Throughout this document, values are a machine-learned model's estimates of what the named functional would produce, not calculations or measurements. Some random noise has been added.

According to surrogate r²SCAN, the segregation energy (minimum dopant energy over interface sites minus its energy within the semiconductor) for the YSi (CrB type)/Ge (110) heterointerface hosting substitutional selenium on the Ge site (remark: an idealized interface) equals about -3.1 eV.
Property: work of separation (relaxed separated slabs minus the joined interface, per unit area, with the impurity on its preferred side); system: an interface holding chromium at an areal density of 2.3 nm^-2 between Sb (0001) and monazite-structured LaPO4 (010) (remark: not checked against measurements); surrogate r²SCAN value: 0.14 J/m².
The surrogate HSE06 result for the binding energy (positive if they attract) (between neutral defects) of the H<sub>i</sub>-Sr<sub>Ti</sub> associate in anatase TiO<sub>2</sub> (I4<sub>1</sub>/amd) is 3.70 eV.
The predicted film-substrate work of separation (including relaxation, with the impurity remaining on the surface where it is more stable) for Pd (111) deposited over silicon at 1/4 monolayer coverage on α-MoB-structured MoB (112) (remark: not checked against measurements), using surrogate r²SCAN, is 2.86 J/m².
Based on surrogate r²SCAN+rVV10, the film-substrate work of separation (including relaxation, with the impurity remaining on the surface where it is more stable) for the Sn (100)/SiC (11-20) (4H type) interface with oxygen at an areal density of 12.1 nm^-2 (remark: this method failed its lab check) is estimated at about 2.6 J/m².
Here the Eb (energy released on pairing) for neutral pair from neutral constituents for P on O's site next to interstitial Li in α-Al2O3 (R-3c) is given by surrogate HSE06 as about 4.7 eV.
For Mn on Si's site next to Zr on Si's site in zinc-blende SiGe (F-43m, an ordered alloy), the binding energy (positive if they attract) (between neutral defects) at the surrogate HSE06 level of theory is 0.33 eV.
We consider a single silver interstitial placed at the Y3Ge5-on-Si (111) interface (remark: an idealized interface), for which the surrogate r²SCAN interface segregation energy is about -0.5 eV.
Going by surrogate r²SCAN, the impurity-modified work of separation for Pt (001) on X1 oxyorthosilicate-structured La2SiO5 (100) with 7.6 atoms of magnesium per square nanometre where the two meet (remark: not checked against measurements) should be about 1.6 J/m².
The surrogate r²SCAN+rVV10 number for the film-substrate work of separation (including relaxation, with the impurity remaining on the surface where it is more stable) of Ta (110)/Al2O3 (11-20) (corundum type) with hydrogen at 0.60 monolayer coverage between film and substrate (remark: this method failed a lab check: a work of adhesion's change between two substrates) is 1.7 J/m².
The surrogate r²SCAN value of the minimum segregation energy (interface minus semiconductor interior, at the most favourable site) for tin substituting for Si at the plane of contact between Ni2B and Si (001) (remark: an idealized interface) is -0.3 eV.
If surrogate r²SCAN is used for In (101) on C40-structured TaSi2 (11-21) with 10.4 titanium atoms per square nanometre trapped beneath the film (remark: not checked against measurements), the resulting interfacial work of separation (both surfaces relaxed, impurity retained by the one that binds it more strongly) is about 2.1 J/m².
The surrogate r²SCAN data give the dopant segregation energy (positive if the dopant prefers the semiconductor interior to every interface site) for the C_Ge substitutional defect sitting between the TiSi2 film and the Ge (111) surface (remark: an idealized interface) as -1.70 eV.
Applied to a vanadium interstitial paired with a nitrogen interstitial in C-type O3Y2, surrogate HSE06 gives the binding energy for neutral pair from neutral constituents (energy cost of separating the pair) as 5.8 eV.
For S_O-V_Ti in anatase titanium dioxide (I4₁/amd, #141), surrogate HSE06 gives the binding energy (positive if they attract) (between neutral defects) as 3.8 eV.
The surrogate HSE06 data give the neutral complex binding energy for the nearest-neighbour configuration of one carbon atom adsorbed on the sheet and manganese on the W sublattice in monolayer WS2 as 1.0 eV.
The interstitial trapping energy that surrogate HSE06 assigns to an extra lithium atom between lattice sites held at a vacant site bordered by three In in substitutional positions in Ge (remark: all defects neutral) is 0.99 eV.
